Surrogate-model predictions

Q: What does surrogate r²SCAN+rVV10 give for the tetragonal Th2N2Te(102)/rhombohedral Ca2PI(0001) interface?
A: The ideal work of separation is 0.31 J m-2.

Task: estimate the surrogate r²SCAN+rVV10 result for the monoclinic Ga2O3(100)/orthorhombic BaZnOS(010) interface.
Answer: ideal work of separation 0.41 J m-2

Q: What does surrogate r²SCAN+rVV10 give for the Ta2O5(111)/Au(001) interface (remark: this method failed a lab check: a work of adhesion's change between two substrates)?
A: The ideal work of separation is 0.57 J m-2.

Q: What does surrogate r²SCAN+rVV10 give for the cubic Cu(100)/cubic TbHg(111) interface?
A: The ideal work of separation is 2.45 J m-2.

Task: estimate the surrogate r²SCAN+rVV10 result for P42/mnm CrO2(101) on P21/c LaVO4(011) (remark: this method failed a lab check: work of separation).
Answer: ideal work of separation 1.03 J m-2

Q: What does surrogate r²SCAN+rVV10 give for the cubic Cu(110)/orthorhombic Ni2Ge(100) interface?
A: The ideal work of separation is 3.01 J m-2.

Task: estimate the surrogate r²SCAN+rVV10 result for the monoclinic HfS3(001)/tetragonal Sr4As2O(001) interface.
Answer: ideal work of separation 0.57 J m-2

Q: What does surrogate r²SCAN+rVV10 give for Pm-3m ScRh3(110) on Im-3m K(100)?
A: The ideal work of separation is 1.36 J m-2.